Estimates, from a fitted model

For each compound: ML-estimated lattice constant a [Å]; ML-estimated bulk modulus B [GPa]; ML-estimated isotropic shear modulus [GPa]; ML-estimated θ_D [K]; ML-estimated temperature of fusion [K]
rhombohedral KTbSeS [R-3m, #166], 4.135, 43.3, 26.9, 260, 1750
Dy3Co3Sb4 [I-43d], 9.13, 97, 56, 290, 1775
tetragonal YAlCo [P4/nmm, #129], 6.297, 83, 43.9, 360, 1371
trigonal NaYMo3O8 [P3m1, #156], 6.112, 152, 72, 480, 1636
rhombohedral Ti2ZnNiO6 [R-3, #148], 4.980, 183, 77, 560, 1735
hexagonal EuRh5 [P6/mmm, #191], 5.148, 167, 77, 310, 1958
cubic NbGe [P2_13, #198], 5.454, 171, 91, 430, 1963
La2Be2SiO7 [P-421m], 7.84, 147, 72, 540, 1951
tetragonal Cu2FN [I4_1/amd, #141], 4.406, 74, 24.8, 280, 871
trigonal Ba2SrAs2 [P-3m1, #164], 5.639, 30.1, 15.5, 180, 1551
cubic BeCu3Ge4O12 [Im-3, #204], 7.74, 189, 95, 600, 1489
cubic Rb3TeH [Pm-3m, #221], 5.435, 14.4, 9.2, 150, 861
NdGd3WO9 [P63], 9.08, 143, 66, 380, 2184
rhombohedral BaV2Cu3H2S10 [R-3m, #166], 8.48, 32.2, 16.7, 250, 928
SrSbI [P-6m2], 5.162, 30.1, 15.7, 180, 1193
rhombohedral CuFe0.99Mn0.01O2 [R-3m, #166], 3.062, 153, 46.9, 420, 1584
tetragonal NdFeSn [P4/nmm, #129], 4.368, 74, 34.9, 250, 1520
tetragonal Sr3ZnN2O [P4/mmm, #123], 3.894, 77, 41.1, 350, 1499
hexagonal Dy0.06GeNi0.5S7Y2.94 [P6_3, #173], 9.79, 71, 33.5, 330, 1538
cubic MgNbSi [F-43m, #216], 5.485, 115, 73, 460, 1839
rhombohedral GdCdSbO [R-3m, #166], 4.173, 72, 29.3, 220, 1590
tetragonal FeClTe [P4/nmm, #129], 5.197, 28.8, 16.0, 200, 954
cubic TiPt2In [Fm-3m, #225], 6.282, 177, 40.0, 210, 1844
cubic Li1.01Mn1.63Co0.04Cu0.32O4 [Fd-3m, #227], 8.94, 130, 56, 520, 1457